Estimates, from a fitted model

Columns: ML-estimated band gap [electron volts]; ML-estimated bulk modulus [GPa]; ML-estimated formation enthalpy [eV/atom]; ML-estimated modulus of elasticity [GPa]; ML-estimated volume per atom [Å³]
Lu5 O12 Ru2: 0.78, 176, -2.96, 210, 12.3
Br21C4Cs3Gd10: 2.1, 22.7, -1.85, 30, 31
Bi1 Er1 Mo2 O9: 2.8, 79, -2.27, 90, 14.3
Ti₀.₉₈Mn₀.₀₂O₂: 3.1, 213, -3.25, 270, 10.7
K0.95Rb0.05LaS2: 3.8, 39.9, -2.16, 60, 29
KBi5PbO9: 2.6, 37.1, -1.29, 53, 18.0
Ba₂GeO₄ (dibarium germanate): 5.1, 74, -2.83, 90, 17.0
Ag1 Ga3 Mg2 S7: 3.2, 53, -1.07, 61, 21